Surrogate-model predictions for materials that may not exist:

With ML-r2SCAN on a learned potential's paths, we obtain for migration of the O vacancy in C14H14O3S in P-1, no. 2 (ion charge: -2, path: the easiest) a diffusion barrier of 1.07 eV.